# Properties predicted by machine learning

* Al0.75Ga0.25As0.5625P0.4375/ZnTe on CdS(001): ML-HSE06+SOC (remark: this method failed a lab check) electron barrier from the first layer into the second 0.80 eV
* interface of AlSb0.4375As0.5625 with Al0.3125Ga0.6875As0.6875Sb0.3125, coherently strained to (001)-oriented InP: ML-HSE06+SOC (remark: this method failed a lab check) electron barrier from the first layer into the second -0.20 eV
* interface of GaSb with GaSb0.3125As0.6875, coherently strained to (110)-oriented GaP: ML-HSE06+SOC (remark: this method failed a lab check) electron barrier from the first layer into the second 0.23 eV
* interface of Ga0.5In0.5As with Al0.0625In0.9375As, coherently strained to (001)-oriented InAs: ML-HSE06+SOC (remark: this method failed a lab check) electron barrier from the first layer into the second -0.01 eV
* interface of Cd0.375Hg0.625S with Al0.1875Ga0.8125As, coherently strained to (001)-oriented GaSb: ML-HSE06+SOC (remark: this method failed a lab check) electron barrier from the first layer into the second 0.64 eV
* GaN/Mg0.25Cd0.125Zn0.625O on AlN(0001): ML-HSE06+SOC (remark: this method failed a lab check) electron barrier from the first layer into the second -0.44 eV
* interface of GaSb with MgTe0.6875Se0.3125, coherently strained to (001)-oriented InP: ML-HSE06+SOC (remark: this method failed a lab check) electron barrier from the first layer into the second 0.24 eV
* Al0.375Ga0.625Sb/In0.125Al0.875As0.25Sb0.75 on In0.25Al0.75Sb(001): ML-HSE06+SOC (remark: this method failed a lab check) electron barrier from the first layer into the second 0.14 eV
* interface of In0.5Al0.0625Ga0.4375P with Cr0.40625Si0.59375, coherently strained to (001)-oriented GaAs: ML-HSE06+SOC (remark: this method failed a lab check) electron barrier from the first layer into the second -0.36 eV
* interface of Ga0.6875Al0.3125As with Ga0.375Al0.625As, coherently strained to (001)-oriented GaAs0.0625P0.9375: ML-HSE06+SOC (remark: this method failed a lab check) electron barrier from the first layer into the second -0.23 eV
* GaAs0.5Sb0.5/Cd0.5Mg0.5S0.4375Se0.5625 on InP(110): ML-HSE06+SOC (remark: this method failed a lab check) electron barrier from the first layer into the second -0.05 eV
* In0.5Ga0.5As/Al0.375Ga0.625As0.5625Sb0.4375 on InP(110): ML-HSE06+SOC (remark: this method failed a lab check) electron barrier from the first layer into the second 0.74 eV
* interface of Ga0.3125In0.6875As with In0.6875Al0.125Ga0.1875As0.3125P0.6875, coherently strained to (001)-oriented AlAs: ML-HSE06+SOC (remark: this method failed a lab check) electron barrier from the first layer into the second 0.47 eV
* interface of InSb0.1875As0.8125 with InSb0.125P0.875, coherently strained to (001)-oriented GaAs0.3125Sb0.6875: ML-HSE06+SOC (remark: this method failed a lab check) electron barrier from the first layer into the second 0.36 eV
* interface of InP0.9375As0.0625 with In0.3125Al0.6875As0.75P0.25, coherently strained to (001)-oriented InP: ML-HSE06+SOC (remark: this method failed a lab check) electron barrier from the first layer into the second 0.51 eV
* interface of Ga0.625In0.375As with Al0.625In0.375Sb, coherently strained to (001)-oriented InAs: ML-HSE06+SOC (remark: this method failed a lab check) electron barrier from the first layer into the second 1.27 eV
* interface of GaAs with Sn0.125Si0.875, coherently strained to (001)-oriented GaAs: ML-HSE06+SOC (remark: this method failed a lab check) electron barrier from the first layer into the second -0.34 eV
* interface of AlP0.8125As0.1875 with AlP, coherently strained to (001)-oriented InAs: ML-HSE06+SOC (remark: this method failed a lab check) electron barrier from the first layer into the second -0.02 eV
* interface of Sn0.125Si0.875 with AlP0.8125As0.1875, coherently strained to (110)-oriented Ge: ML-HSE06+SOC (remark: this method failed a lab check) electron barrier from the first layer into the second 0.11 eV
* interface of In0.5625Al0.25Ga0.1875As with In0.5625Al0.1875Ga0.25As, coherently strained to (001)-oriented GaSb: ML-HSE06+SOC (remark: this method failed a lab check) electron barrier from the first layer into the second -0.06 eV
* interface of GaSb0.8125As0.1875 with CdS0.5Se0.3125Te0.1875, coherently strained to (110)-oriented GaSb: ML-HSE06+SOC (remark: this method failed a lab check) electron barrier from the first layer into the second -0.30 eV
* interface of AlP0.6875As0.3125 with Si, coherently strained to (110)-oriented Ge: ML-HSE06+SOC (remark: this method failed a lab check) electron barrier from the first layer into the second -0.24 eV
* Al0.75Ga0.25Sb/In0.5Al0.5As0.5Sb0.5 on GaSb(001): ML-HSE06+SOC (remark: this method failed a lab check) electron barrier from the first layer into the second -0.52 eV
* interface of In0.1875Al0.125Ga0.6875As with Ga0.875In0.125As, coherently strained to (001)-oriented In0.6875Ga0.3125P: ML-HSE06+SOC (remark: this method failed a lab check) electron barrier from the first layer into the second -0.09 eV
* interface of CdTe0.25S0.75 with ZnTe0.5625S0.4375, coherently strained to (001)-oriented GaSb: ML-HSE06+SOC (remark: this method failed a lab check) electron barrier from the first layer into the second 0.76 eV
* interface of In0.375Ga0.625As0.8125Sb0.1875 with In0.875Ga0.125As0.9375P0.0625, coherently strained to (001)-oriented InP: ML-HSE06+SOC (remark: this method failed a lab check) electron barrier from the first layer into the second -0.20 eV
* interface of GaSb with In0.875Ga0.125As0.4375Sb0.5625, coherently strained to (110)-oriented InAs: ML-HSE06+SOC (remark: this method failed a lab check) electron barrier from the first layer into the second -0.56 eV
* interface of InP0.625As0.375 with Mg0.4375Cd0.5625S, coherently strained to (110)-oriented GaAs0.3125P0.6875: ML-HSE06+SOC (remark: this method failed a lab check) electron barrier from the first layer into the second 0.33 eV
* interface of GaAs with In0.5Al0.0625Ga0.4375P, coherently strained to (001)-oriented GaAs: ML-HSE06+SOC (remark: this method failed a lab check) electron barrier from the first layer into the second 0.22 eV
* interface of Ga0.5625In0.4375Sb with Al0.6875In0.3125Sb, coherently strained to (001)-oriented GaAs: ML-HSE06+SOC (remark: this method failed a lab check) electron barrier from the first layer into the second 0.05 eV
* interface of In0.625Al0.375As0.5Sb0.5 with ZnTe0.8125S0.1875, coherently strained to (110)-oriented GaAs: ML-HSE06+SOC (remark: this method failed a lab check) electron barrier from the first layer into the second 0.60 eV
* In0.9375Ga0.0625As/In0.6875Al0.3125As on InSb(001): ML-HSE06+SOC (remark: this method failed a lab check) electron barrier from the first layer into the second 0.36 eV